{"compound": "Na2Nb2SeS3", "space_group": "P3m1, no. 156", "method": "ML-r²SCAN", "F_vib including zero-point energy at 200 K [meV/atom]": 27.6}
{"compound": "Co6TeS4", "space_group": "P21/m", "method": "ML-r²SCAN", "F_vib including zero-point energy at 200 K [meV/atom]": 27.7}
{"compound": "Gd2CoCrO6", "space_group": "R-3, no. 148", "method": "ML-r2SCAN+U", "F_vib including zero-point energy at 200 K [meV/atom]": 54.9}
{"compound": "Rb2Ba16U2Bi6Se13", "space_group": "P-1, no. 2", "method": "ML-r2SCAN+rVV10", "F_vib including zero-point energy at 200 K [meV/atom]": -28.0}